ML estimates for possibly hypothetical materials (not calculations):

crystal  space group  case  method  remark  result
Mg4Be2ZnHgS8  I-42m  (102) surface  ML-r2SCAN+rVV10  -  surface energy 0.7 J/m2
amorphous 89.5GeO2–10.5Nb2O5 (mol%)  -  -  ML-r2SCAN with HSE06's shift  a learned potential made the glass; this method failed a lab check  predicted Tauc gap 4.9 eV
Ta0.7La0.3O1.34N0.57/GaN interface  -  -  ML-r2SCAN with hybrid band edges  a learned potential made the glass; this method failed a lab check  electron barrier 0.9 eV
TiGeO4  Cmmm  Nb on Ti's site  an ML model of the study of a defect (r2SCAN, against HSE06's band edges)  further charges may be stable  defect's formation energy in mid-gap, under the growth that favours it -0.4 eV
BaGeO3  P2_12_12_1, No. 19  Al_Ge defect, growth conditions giving the lowest defect formation energy  ML-r2SCAN with HSE06 band edges  further charges may be stable  formation energy with Fermi level in mid gap 0.8 eV
CuCl(10-10) slab  P6_3mc, No. 186  from the bulk band edges  ML-HSE  -  ionization potential 5.9 eV
ScIr on Si(111)  -  -  ML-r2SCAN with HSE06 band edges  this method failed a lab check  electron barrier 0.3 eV
PtCaSr3O6  R-3c, No. 167  -  ML-r²SCAN  -  shear modulus 62 GPa